Estimates, from a fitted model

Columns: ML-estimated band gap [electronvolts]; ML-estimated volume per atom [Å³/atom]
TbTiBrO3 3.2, 15.98
BaRb0.05K1.95S2 3.5, 32.9
Ta3SrO8 (P21/c, #14) 4.0, 12.95
Ca3Bi2Cl2O7 3.1, 17.05
CdInGaTe4 1.5, 32.7
MnK0.01As0.99Se 1.3, 21.1
Ag2PbGeS4 1.8, 22.6
Sr2Zn0.89Ni0.11TeO6 4.1, 12.52